Calculated results with some random noise added

Crystal, Symmetry, System, Theory, Remark, Result
beta-Si3N4, -, complex formed by the N vacancy and Ge replacing Si (V_N–Ge_Si), approximate HSE06, -, transition level above valence band (0/-1) 2.89 eV
AlN, -, complex formed by C replacing N and C replacing N (C_N–C_N), approximate HSE06, -, transition level above valence band (0/-1) 2.43 eV
low quartz (SiO2), -, complex formed by an interstitial H atom and C replacing Si (H_i–C_Si), approximate HSE06, -, transition level above valence band (+1/-1) 4.57 eV
beta-Ga2O3, "C2/m, No. 12", complex formed by the Ga vacancy and Zr replacing Ga (V_Ga–Zr_Ga), approximate HSE06, the host may rearrange around Zr_Ga–v_Ga(+1); Zr_Ga–v_Ga can rearrange into a lower defect, transition level above valence band (+1/0) 1.34 eV
sinoite (Si2N2O), -, complex formed by an interstitial H atom and antisite N on the O sublattice (H_i–N_O), approximate HSE06, -, transition level above valence band (+1/0) 0.18 eV
4H-SiC, -, complex formed by vanadium replacing Si and Be replacing Si, approximate HSE06, -, transition level above valence band (0/-1) 1.33 eV
GaN, -, complex formed by the N vacancy and the Ga vacancy (V_N–V_Ga), approximate HSE06, -, transition level above valence band (+1/0) 0.96 eV
CuAu-I ordered In0.5Ga0.5As, -, "complex formed by the As vacancy and Zn replacing Ga (V_As–Zn_Ga), ordered alloy", approximate HSE06, -, transition level above valence band (+2/0) 0.15 eV
fluorite CaF2, -, complex formed by the F vacancy and Na replacing Ca (V_F–Na_Ca), approximate HSE06, -, transition level above valence band (+1/0) 0.34 eV
bixbyite In2O3, "Ia-3, No. 206", complex formed by Si replacing In and N replacing O (Si_In–N_O), approximate HSE06, the host may rearrange around N_O–Si_In(+2), transition level above valence band (+2/0) 1.51 eV
m-ZrO2, -, complex formed by an interstitial H atom and Nb replacing Zr (H_i–Nb_Zr), approximate HSE06, -, transition level above valence band (+1/0) 3.8 eV
zinc-blende Si0.5Ge0.5, "F-43m, No. 216", "complex formed by an interstitial H atom and the Ge vacancy (H_i–V_Ge), ordered alloy", approximate HSE06, v_Ge–H_i(+1) can rearrange into a lower defect; v_Ge–H_i(0) can rearrange into a lower defect; at or just beyond a band edge in HSE06, transition level above valence band (+1/0) 0.22 eV
diamond cubic Si, Fd-3m, Ga on Si's site next to a vacancy of Si, approximate HSE06, at or just beyond a band edge in HSE06, transition level above valence band (-1/-2) 0.86 eV
GaAs, -, complex formed by Se replacing As and antisite Ga on the As sublattice (Se_As–Ga_As), approximate HSE06, -, transition level above valence band (0/-1) 0.69 eV
wurtzite BeO, -, complex formed by an interstitial H atom and F replacing O (H_i–F_O), approximate HSE06, some electrons of F_O–H_i(-4) may be the host's own; F_O–H_i(-4) may not be converged, transition level above valence band (-2/-4) 9 eV
alpha-Al2O3, -, Mg replacing Al (Mg_Al), approximate HSE06, -, transition level above valence band (0/-1) 0.54 eV